Compound & Symmetry & Case & Theory & Remark & Result \\
\hline
SbSc$_{3}$Se$_{6}$Te$_{6}$Y$_{2}$ & P1, #1 & - & ML-r2SCAN meta-GGA & - & electronic permittivity 12.0 \\
AsIrSb & P31c, #159 & hydrogen interstitial & an ML model of the study of a defect (r2SCAN+rVV10, against HSE06's band edges) & further charges may be stable & defect's formation energy in mid-gap, under the growth that favours it 1.42 eV \\
(10$\bar{1}$0) F$_{6}$MgMnZn surface & P$\bar{3}$1c, #163 & from the bulk band edges & ML-HSE06 hybrid DFT & - & ionization energy 7.13 eV \\
IrNi$_{6}$Si & Pmna, #53 & - & ML-r2SCAN meta-GGA & - & predicted band gap 0.00 eV \\
amorphous Si48B37Sn15 oxide & - & - & ML-r2SCAN+rVV10 & a learned potential made the glass & formation energy -2.59 eV/atom \\
(102) Ga$_{4}$ScTi$_{2}$ surface & I4/mmm, #139 & - & ML-RPBE & - & adsorption energy of H by RPBE -0.46 eV \\
Pa3Tl9Te4Se8 & Cmmm & - & ML-r2SCAN+rVV10 & without LO-TO splitting & highest zone-center phonon 197 cm⁻¹ \\
amorphous Ga97Sc3 oxide & - & - & an ML model of a learned potential & - & density 4.26 g/cm³ \\
interface of zinc sulfide with In$_{0.4375}$Ga$_{0.5625}$As$_{0.75}$Sb$_{0.25}$, coherently strained to (001)-oriented Al$_{0.25}$Ga$_{0.75}$P & - & - & ML-HSE06 + SOC & this method failed a lab check & electron barrier from the first layer into the second -0.64 eV \\
glassy W$_{4}$Sb$_{19}$Te$_{77}$ (at.%) & - & - & ML-r2SCAN with HSE06's shift & a learned potential made the glass; this method failed a lab check & predicted Tauc gap 0.55 eV \\
interface of AlGaAs (Al fraction 0.5625) with gallium arsenide, coherently strained to (110)-oriented InP & - & - & ML-HSE06 + SOC & this method failed a lab check & electron barrier from the first layer into the second -0.55 eV \\
(0001) BiHf$_{4}$Te$_{3}$ surface & P$\bar{6}$m2, #187 & - & ML-r2SCAN meta-GGA & - & work function 4.52 eV \\
ZrGa$_{2}$ deposited on InAlAs$_{2}$(001) & - & - & ML-r2SCAN with HSE06 band edges & this method failed a lab check & electron barrier 0.48 eV \\
Mg4Al3BiO10 & P-1 & - & ML-r2SCAN meta-GGA & - & shear modulus 70 GPa \\
(30$\bar{1}$) La$_{2}$Se$_{2}$Zn$_{15}$ surface & C2, #5 & - & ML-r2SCAN meta-GGA & - & work function 3.83 eV \\
C$_{6}$H$_{7}$ClN$_{2}$O$_{3}$ & P2$_{1}$/c, #14 & - & ML-r2SCAN meta-GGA & without LO-TO splitting & highest zone-center phonon 3355 cm⁻¹ \\